cubic niobium(100)/cubic lanthanum phosphide (100) / ML-r2SCAN+rVV10 with HSE06 band edges (remark: this method failed a lab check) / electron barrier -0.42 eV
Pd5Al3 intermetallic (space group C2/c), neutral Pd vacancy, palladium-rich environment / ML-DFT-r2SCAN / formation energy 1.59 eV
TaOBrCl2 (space group C2/m), neutral O vacancy, oxygen-rich environment / ML-DFT-r2SCAN / formation energy 5.53 eV
interface between Ni4B3 and AlGaAs2(001) / ML-DFT-r2SCAN / interface energy 1.32 J/m²
rhombohedral potassium lutetium sulfide (10-14) grown on cubic silver(111) / ML-r2SCAN+rVV10 (remark: this method failed a lab check) / work of separation 0.89 J/m²
Sc2HfBa3Ge2O12 (space group P4/mmm) / ML-DFT-HSE06 / estimated band gap 4.48 eV
amorphous Ga14Te14Se72 / ML-r2SCAN with HSE06's shift (remark: a learned potential made the glass; this method failed a lab check) / estimated Tauc gap 1.05 eV
vanadium molybdenum arsenide VMoAs2 (space group Pmc21) / ML-DFT-r2SCAN / bulk modulus 133 GPa
technetium arsenide TcAs (space group P213) / ML-DFT-r2SCAN / phonon-limited resistivity at 300 K 114 μΩ cm
HgAgVSrSO8 (space group P21) / ML-DFT-HSE06 / estimated band gap 3.49 eV
C6F4O4V2·F2O (space group P-1) / ML-DFT-r2SCAN / electronic permittivity by r2SCAN 2.90
potassium actinium neptunium telluride K2AcNpTe4 (space group P2/m) / ML-r2SCAN+rVV10 / mean electron effective mass 0.61 m_e